# Machine-learning estimates (not calculations)

When P63mc AlN(10-10) on P-6m2 InSe(0001) is calculated with ML-r²SCAN+rVV10 (remark: this method failed a lab check), the separation work is 0.4 J/m^2.
When ZnSiN₂(121) (Pmc2₁) (from the bulk band edges) is calculated with ML-DFT-HSE06, the ionization potential (IP) is 6.9 eV.
We ran an ML model of the study of a defect (r²SCAN+rVV10, against HSE06's band edges) on a Ge-for-As substitution in AsS (Pbcn) (remark: further charges may be stable) and found that its E_form (mid-gap Fermi level, growth conditions favoring the defect) is 0.6 eV.
We ran ML-DFT-HSE06 on MgBaPF(001) (P4/nmm) (from the bulk band edges) and found that its ionization potential (IP) is 3.2 eV.
We ran ML-r²SCAN+rVV10 on Im-3m Nb(110) on Fdd2 Au2O3(010) (remark: this method failed a lab check) and found that its separation work is 6.8 J/m^2.
When amorphous S25Si9Ga18Te23Se25 is calculated with an ML model of a learned potential, the specific mass is 4.0 g/cm^3.
When TiBi₇Sb₂₄S₄₈ (Cm) is calculated with ML-r²SCAN+rVV10, the electron band mass is 0.9 m0.
When LaCa₂GeS₄Cl₃ (P1) is calculated with ML-DFT-r2SCAN, the electronic part of the relative permittivity (ε_el) is 4.4.
We ran ML-r²SCAN+rVV10 on tetragonal TiAl₃(001) grown on hexagonal InGaO₃(0001) (remark: this method failed a lab check) and found that its separation work is 2.7 J/m^2.
We ran ML-r²SCAN+rVV10 on Rh(111)/ZrC(110) (rock salt structure) (remark: this method failed a lab check) and found that its ideal work of separation (W_sep) is 4.9 J/m^2.
We ran ML-DFT-r2SCAN on ZnCsF₃ (P6̄2c) and found that its m_h is 7 m0.
We ran an ML model of the study of adsorption in HSE06 (starting from r²SCAN's structures) on ZnY₃Ge₃(100) (C2/m) and found that its CO adsorption energy (HSE06) is -1.2 eV.
When the (213) surface of Mo5Ga3 (I4/mcm) is calculated with an ML model of the study of adsorption in HSE06 (starting from r²SCAN's structures), the E_ad of O using HSE06 is -1.6 eV.
We ran ML-DFT-HSE06 on Y8MnPt7O24 (P21/c) and found that its predicted band gap is 2.4 eV.
When Ba interstitial migration in BaO (Fm3̄m) (ion charge: 2, path: the easiest) is calculated with ML-HSE06 on a learned potential's paths, the migration energy ΔE_m is 0.2 eV.
We ran ML-r²SCAN+rVV10 with HSE06 band edges on orthorhombic PtF₄(100) on an orthorhombic Zn₂SnO₄(101) [spinel (111)] substrate and found that its band offset VBM(film) − VBM(substrate) is -1.0 eV.
We ran ML-r²SCAN with HSE06 band edges on the interface between LaPd₅ and Ge(111) (remark: this method failed a lab check) and found that its electron barrier height is 0.6 eV.
When As and Te on each other's sites in Sr2As2Te6 (P21/c) (charge: 0) is calculated with ML-DFT-r2SCAN, the ΔE for site exchange of a nearby atom pair is 1.0 eV.
When the (11-21) surface of Zr2MoB6 (P6/mmm) is calculated with ML-DFT-r2SCAN, the vacuum work function is 4.2 eV.
When the Al₀.₅Ga₀.₅As₀.₆₂₅Sb₀.₃₇₅–In₀.₅₆₂₅Ga₀.₄₃₇₅As₀.₈₁₂₅Sb₀.₁₈₇₅ heterointerface, (001) orientation, at the in-plane lattice constant of InP is calculated with ML-HSE06 + SOC (remark: this method failed a lab check), the band offset CBM(second layer) − CBM(first layer) is -0.9 eV.
When the InGaP (50% In)–GaAsP (50% P) heterointerface, (001) orientation, at the in-plane lattice constant of GaAs is calculated with ML-HSE06 + SOC (remark: this method failed a lab check), the band offset CBM(second layer) − CBM(first layer) is 0.1 eV.
When a F-for-Se substitution in GeAsSe (C2/m) is calculated with ML-DFT-HSE06 (remark: further charges may be stable), the (0/1+) level relative to the valence band maximum is 0.5 eV.
When the Sr₀.₅Pb₀.₅Zr₀.₂₅Hf₀.₇₅O₃–LaInO₃ heterointerface, (001) orientation, at the in-plane lattice constant of La₀.₅Y₀.₅Al₀.₂₅Sc₀.₇₅O₃ is calculated with an ML model of a dielectric-dependent hybrid + SOC (remark: this method failed a lab check), the band offset VBM(first layer) − VBM(second layer) is 0.6 eV.
When monolayer arsenene on Ag(100) is calculated with ML-r²SCAN+rVV10 with HSE06 band edges (remark: this method failed a lab check), the electron barrier height is 0.5 eV.